Surrogate-model predictions

{"compound": "Si-I", "system": "substitutional Te paired with Fe in an interstitial position", "method": "ML-HSE06", "binding energy of the complex (neutral pair from neutral constituents, positive means attraction) [eV]": 0.43}
{"compound": "monoclinic HfO2", "space_group": "P2_1/c, #14", "system": "Hf vacancy defect paired with Cu in an interstitial position", "method": "ML-HSE06", "binding energy of the complex (v_Hf^{0} + Cu_i^{+2} ⇌ (v_Hf-Cu_i)^{+2}, positive means attraction) [eV]": 1.86}
{"compound": "monoclinic Ga2O3", "system": "Ti substituting for Ga paired with Li in an interstitial position", "method": "surrogate HSE06", "binding energy of the complex (Fermi level at the host's own trapped hole's level, positive means attraction) [eV]": -0.38}